Predictions of a model fitted to DFT for possibly hypothetical materials.

With ML-r2SCAN+rVV10, we obtain for Sr4RhTe (space group P2/m) a lowest plasma frequency ωp of 1.40 eV.